Estimated by a model fitted to DFT

Calculations on the Te_O-V_Hf pair in polar orthorhombic HfO2 with surrogate HSE06 yield a complex binding energy for total charge +2 of 6.82 eV.